HfMg5Mn2 (P4_2/mcm, No. 132) | ML-r2SCAN meta-GGA | RMS Fermi velocity 4.47 ×10⁵ m/s